Estimates, from a fitted model

compound | ML-estimated lattice constant a [Å]
PbS0.3Se0.7 (Fm-3m) 6.036
Ag3Ce2C4O12H (P63/mmc) 6.77
Ca0.87Sr0.13WO4 (I41/a) 5.373
Ti4Re2Te8 (R-3) 11.15
Ca3Be6Au5O16F (P63/m) 8.64
Ba2BiTeO6 (Fm-3m) 7.58
EuBa2Sb2 (I4/mmm) 5.948
Na2ZrN2 (P-3m1) 3.378
SrH2P2O (P4/mmm) 5.183
La2.47Yb0.53Se4 (I-43d) 10.54
TbMn3 (I4/mmm) 5.370
KSrCoF6 (P42/mnm) 6.95
Ce3Ga4I (I4/mcm) 7.42
FeBCoRh (F-43m) 6.86
AgP2Au7 (I4/mmm) 4.713
Tm4CoGa10.26Ge1.74 (Im-3m) 7.89
PrPt3C (Pm-3m) 4.245
BaCs(ReO4)3 (P63/m) 7.54
LuTiPt11 (I4/mmm) 6.51
Tl2Li11V9 (R-3) 6.024
Mg13Pt3 (R-3c) 8.70
BaSiAg2S4 (I-42m) 6.73
Co0.2Cu0.8Pt3 (Pm-3m) 3.849
Ni4Sb8.9Sn3.1 (Im-3) 9.42
Ti4Mn2O (Fd-3m) 9.63
PrCuSn (P63/mmc) 4.504
Tb0.64Sr0.36MnO3 (R-3c) 5.695
ScAs3O9 (I-43d) 9.22
Ba2ZnRuO6 (Fm-3m) 8.10
HoNiP (F-43m) 4.777